Surrogate-model predictions for real and hypothetical materials:

[ML-r²SCAN] Zr3RhAl3 in Cmcm: absorption of a small sphere in water (400 to 700 nm) = 17 μm²/μm³